Approximate values from a learned model for possibly hypothetical materials (not first-principles results):

With ML-r2SCAN meta-GGA, we obtain for LuCu2O6 (Pmm2) a formation energy of -1.20 eV per atom.